Output of a DFT surrogate for possibly hypothetical materials:

crystal & symmetry & method & m$_{e}$*[001] [mₑ] \\
\hline
CrYS3 & Cmcm & ML-r²SCAN & 0.69 \\
Zn$_{2}$InPN$_{4}$ & I$\bar{4}$ & ML-r²SCAN & 0.275 \\